Predictions of a model fitted to DFT for materials that may not exist:

| Compound | Space group | Case | Theory | Energy to exchange two nearby atoms [eV] |
|---|---|---|---|---|
| Al2WO6 | P4_2/mnm | pair of Al_W and W_Al antisite defects, charge: 0 | ML-r2SCAN | 1.6 |
| BiAgSiO4 | Pc | pair of Ag_Bi and Bi_Ag antisite defects, charge: 0 | ML-r2SCAN | 1.0 |
| Mg14HgZnO16 | P4/mmm | Hg and Mg on each other's sites, charge: 0 | ML-r2SCAN | 0.2 |
| La3MoO6 | P21/m | La and Mo on each other's sites, charge: 0 | ML-r2SCAN | 2.1 |
| Ge3TiO8 | P3_221 | pair of Ge_Ti and Ti_Ge antisite defects, charge: 0 | ML-r2SCAN | 0.1 |
| pyrochlore Tb2Ti2O7 | - | Tb and Ti on each other's sites, charge: 0 | ML-r2SCAN | 2.0 |
| LiCoFeWO6 | P21 | Co and Li on each other's sites, charge: 0 | ML-r2SCAN+U | 0.3 |
| Ti2NbAuC | P4/mmm | pair of Au_Nb and Nb_Au antisite defects, charge: 0 | ML-r2SCAN | 2.8 |
| CsPt2S3 | C2 | pair of Cs_S and S_Cs antisite defects, charge: 0 | ML-r2SCAN | 4.1 |
| CuMg2CrO6 | P21/c | Cu and Mg on each other's sites, charge: 0 | ML-r2SCAN | 0.3 |
| Pd2B | Pnnm | B and Pd on each other's sites, charge: 0 | ML-r2SCAN | 5.5 |
| C13H15Cl2NO2 | P-1 | C and N on each other's sites, charge: 0 | ML-r2SCAN | 1.2 |
| AlGe2Sb | I-42d | pair of Ge_Al and Al_Ge antisite defects, charge: 0 | ML-r2SCAN+rVV10 | 0.8 |
| Y5Zn3Ni9B2C3 | P4mm | Ni and Zn on each other's sites, charge: 0 | ML-r2SCAN | 0.8 |
| Ba3AgIn | Cmcm | pair of In_Ag and Ag_In antisite defects, charge: 0 | ML-r2SCAN | 0.0 |
| Ga2S3 | Cc | pair of Ga_S and S_Ga antisite defects, charge: 0 | ML-r2SCAN | 4.4 |
| Ba2PdAuP2 | P-6m2 | pair of Au_Pd and Pd_Au antisite defects, charge: 0 | ML-r2SCAN | 0.0 |
| La4N3 | I-43d | pair of N_La and La_N antisite defects, charge: 0 | ML-r2SCAN+rVV10 | 6.9 |
| MnHf15O32 | P1 | pair of O_Mn and Mn_O antisite defects, charge: 0 | ML-r2SCAN | 9.1 |
| Ca6CBi2 | P-3m1 | pair of Bi_Ca and Ca_Bi antisite defects, charge: 0 | ML-r2SCAN | 4.1 |
| Rh2CrAu | Fm-3m | pair of Au_Cr and Cr_Au antisite defects, charge: 0 | ML-r2SCAN | 0.2 |
| NaBiCr2O8 | P-1 | pair of Bi_Na and Na_Bi antisite defects, charge: 0 | ML-r2SCAN | 1.0 |
| Zr3Al4Zn8Ru3 | Cmmm | pair of Ru_Zn and Zn_Ru antisite defects, charge: 0 | ML-r2SCAN | 0.6 |
| Nd2O2S | Pnnm | pair of O_S and S_O antisite defects, charge: 0 | ML-r2SCAN | 3.6 |
| B4O3N2 | C2/c | B and N on each other's sites, charge: 0 | ML-r2SCAN+rVV10 | 7.2 |
| La2PdYO6 | P21/c | Y and Pd on each other's sites, charge: 0 | ML-r2SCAN | 0.6 |
| InAuAl | I4/mmm | pair of Au_In and In_Au antisite defects, charge: 0 | ML-r2SCAN | 1.3 |
| Li5Tb4Si4O16F | I-4 | pair of Li_Tb and Tb_Li antisite defects, charge: 0 | ML-r2SCAN | 1.7 |
| LaThGe2 | Cmcm | pair of Th_Ge and Ge_Th antisite defects, charge: 0 | ML-r2SCAN | 3.2 |
| Ti3Mo | Fm-3m | Ti and Mo on each other's sites, charge: 0 | ML-r2SCAN | -0.1 |
| cubic Lu₇SbSe₇ | F-43m, cubic | interchange of one Lu atom and one Sb atom, charge: 0 | ML-r2SCAN | 5.7 |
| Ta9VO25 | I-4 | Ta and V on each other's sites, charge: 0 | ML-r2SCAN | 1.4 |